formula  space group  functional  remark  result
Se1 Tl35 (10-10)  P-6m2  ML-DFT (r2SCAN)  -  surface formation energy 0.28 J m-2
amorphous W45Cu41Al14  -  ML-DFT (r2SCAN)  a learned potential made the glass  mass density ρm 13.21 g/cc